These calculated values have been blurred a little, so none is exact

Formula & Symmetry & Case & Theory & Remark & Result \\
\hline
zinc-blende GaAs & - & one B atom in place of a host Ga atom immediately neighbouring a vacant As site & approximate HSE06 & B_Ga–v_As can rearrange into a lower defect & ε(+3/+1) above the valence band maximum 0 eV \\
HfZrO4 & Pc & Sc on the Hf sublattice adjacent to Sr occupying one Hf site, an ordered alloy & approximate HSE06 & - & binding energy (positive if they attract) (Fermi level at the conduction band's bottom) -0.52 eV \\
4H-SiC & - & N on C's site next to a vacancy of C & approximate HSE06 & - & energy gain upon N_C(+1) + v_C(-1) → N_C–v_C(0) 0.61 eV \\
zinc-blende SiGe & F-43m & vacant Si site beside B substituting for Ge, an ordered alloy & approximate HSE06 & - & binding energy (positive if they attract) (B_Ge(-1) + v_Si(-1) → B_Ge–v_Si(-2)) -0.68 eV \\